{"compound": "chromium aluminum carbide/aluminum nitride (0001) metal-semiconductor junction", "method": "ML-r²SCAN with HSE06 band edges", "remark": "this method failed a lab check", "electron barrier [eV]": 2.6}
{"compound": "YPt2/InAlAs2(110) metal-semiconductor junction", "method": "ML-r²SCAN with HSE06 band edges", "remark": "this method failed a lab check", "electron barrier [eV]": 0.5}
{"compound": "Mg2Y/zinc oxide (0001) metal-semiconductor junction", "method": "ML-r²SCAN with HSE06 band edges", "remark": "this method failed a lab check", "electron barrier [eV]": -0.1}
{"compound": "HfNi2Ga on AlSb(001)", "method": "ML-r²SCAN with HSE06 band edges", "remark": "this method failed a lab check", "electron barrier [eV]": 0.9}
{"compound": "ScGa2/CdZnTe2(001) metal-semiconductor junction", "method": "ML-r²SCAN with HSE06 band edges", "remark": "this method failed a lab check", "electron barrier [eV]": 0.6}
{"compound": "NbRh/aluminum nitride (000-1) metal-semiconductor junction", "method": "ML-r²SCAN with HSE06 band edges", "remark": "this method failed a lab check", "electron barrier [eV]": 2.2}
{"compound": "Zr3Ir/InAlP2(110) metal-semiconductor junction", "method": "ML-r²SCAN with HSE06 band edges", "remark": "this method failed a lab check", "electron barrier [eV]": 0.9}
{"compound": "Nb3Ga on ZnO(0001)", "method": "ML-r²SCAN with HSE06 band edges", "remark": "this method failed a lab check", "electron barrier [eV]": -0.6}
{"compound": "ReSi on α-Ga2O3(11-20)", "method": "ML-r²SCAN with HSE06 band edges", "remark": "this method failed a lab check", "electron barrier [eV]": 0.2}
{"compound": "TaIr/germanium(111) metal-semiconductor junction", "method": "ML-r²SCAN with HSE06 band edges", "remark": "this method failed a lab check", "electron barrier [eV]": 0.6}
{"compound": "Pt2Si on SiGe(110)", "method": "ML-r²SCAN with HSE06 band edges", "remark": "this method failed a lab check", "electron barrier [eV]": 0.8}
{"compound": "Ti3Pt/germanium(111) metal-semiconductor junction", "method": "ML-r²SCAN with HSE06 band edges", "remark": "this method failed a lab check", "electron barrier [eV]": 0.4}
{"compound": "Pt3Ga on ZnO(0001)", "method": "ML-r²SCAN with HSE06 band edges", "remark": "this method failed a lab check", "electron barrier [eV]": 0.5}
{"compound": "FeB4 on Si(110)", "method": "ML-r²SCAN with HSE06 band edges", "remark": "this method failed a lab check", "electron barrier [eV]": 0.5}
{"compound": "WRh3/InAlP2(001) metal-semiconductor junction", "method": "ML-r²SCAN with HSE06 band edges", "remark": "this method failed a lab check", "electron barrier [eV]": 1.1}
{"compound": "PtSn2/diamond(110) metal-semiconductor junction", "method": "ML-r²SCAN with HSE06 band edges", "remark": "this method failed a lab check", "electron barrier [eV]": 4.1}